compound  symmetry  method  result
CuNi8  I4/mmm  ML-r2SCAN  plasma energy 6.25 eV
Sr₂Ti₃ZnGa₄Rh₉  No. 69  ML-r2SCAN  plasma energy 2.80 eV
Ba2Sr2Ru2PtRh  Pmmm  ML-r2SCAN  plasma energy 3.42 eV
Y₈InGa₃Ge₄  No. 160  an ML model of the bands' velocities (r²SCAN, with PBEsol's spin-orbit correction)  unscreened plasma frequency ωp from the r²SCAN functional 2.05 eV
Sr2Ag3Ba4Ge  P-4m2  ML-r2SCAN  plasma energy 2.03 eV
CaZnPd  No. 12  ML-r2SCAN  plasma energy 4.83 eV
HfTh₇Si₁₂Pd₄  No. 53  ML-r2SCAN  plasma energy 2.29 eV
Lu₅CdGa₄Sb₄S₃  No. 51  ML-r²SCAN+rVV10  plasma energy 3.41 eV
NiGe₇Pt₄Rh  No. 167  ML-r2SCAN  plasma energy 4.48 eV
Ca₄Al₂As  No. 139  ML-r2SCAN  plasma energy 2.60 eV
Ca₂Cu₂In  No. 15  ML-r2SCAN  plasma energy 3.68 eV
Zr₂Pd₂Mn₃  No. 12  ML-r2SCAN  plasma energy 2.22 eV